Q: What does ML-r2SCAN give for Ba₂AlRuO₆ (No. 225) (at a temperature of 300 K)?
A: The median speed of heat-carrying phonons is 3.54 km/s.

Q: What does ML-r2SCAN give for K₂YGaO₄ (No. 82)?
A: The DOS effective mass md* of the conduction band is 0.45 m_0.

Q: What does ML-r2SCAN+rVV10 and r2SCAN give for BaAl₂Ga₂Te₇ (No. 97)?
A: The ωLO,max is 342 cm^-1.

Task: estimate the ML-r2SCAN+rVV10 shifted to the HSE06 gap result for UGe2F8 (C2/m).
Answer: static electronic birefringence 0.059